Surrogate-model predictions for materials that may not exist (not calculations):

Calculations on a film of PdCoO2 (01-12) on tetragonal PbTiO3 (100) with ML-r2SCAN+rVV10 with HSE06 band edges (remark: this method failed a lab check) yield a hole barrier of 1.81 eV.
Calculations on AgIrSnTi (F-43m) with ML-r2SCAN meta-GGA yield an absorption of a small sphere in water (400 to 700 nm) of 9.7 μm²/μm³.
With ML-r2SCAN+rVV10 shifted to the HSE06 gap, we obtain for K2SiAs2 (Ibam) a birefringence at long wavelengths of 0.38.
Calculations on Al9Fe3Gd (C2/m) with ML-r2SCAN meta-GGA yield a density of 4.74 g/cm³.